# Machine-learning estimates (not first-principles results)

ML-r2SCAN run on Cu₂SrGe₂O₇ in Pnma finished: energy offset of the next same-spin conduction band = 0.00 eV
ML-r²SCAN+U+rVV10 run on CrRb₃Cl₆ in P6₃/mmc finished: energy offset of the next same-spin conduction band = 0.01 eV
ML-r2SCAN run on Cu₃Na₂Ge₄O₁₂ in P1̄ finished: energy offset of the next same-spin conduction band = 0.03 eV
ML-r²SCAN+U run on V₂MnRaO₈ in C2/m finished: energy offset of the next same-spin conduction band = 0.19 eV
ML-r²SCAN+rVV10 run on Pt₂CoRb₂Se₄ in Fmmm finished: energy offset of the next same-spin conduction band = 0.17 eV
ML-r²SCAN+rVV10 run on C₁₃H₁₁NNiO₆ in P1̄ finished: energy offset of the next same-spin conduction band = 0.07 eV
ML-r²SCAN+U run on MoBaF₇ in P2₁/c finished: energy offset of the next same-spin conduction band = 0.00 eV
ML-r²SCAN+rVV10 run on TbGdH2Cl4 in P-6m2 finished: energy offset of the next same-spin conduction band = 0.00 eV
ML-r2SCAN run on MnCaCs₂H₆ in P3̄m1 finished: energy offset of the next same-spin conduction band = 0.54 eV
ML-r2SCAN run on MnBaTe₂ in P2₁/c finished: energy offset of the next same-spin conduction band = 0.07 eV
ML-r²SCAN+U run on U₃Cs₃Ge₂O₁₃ in P6̄2c finished: energy offset of the next same-spin conduction band = 0.02 eV
ML-r²SCAN+U run on KMn2AsO6 in R3 finished: energy offset of the next same-spin conduction band = 0.19 eV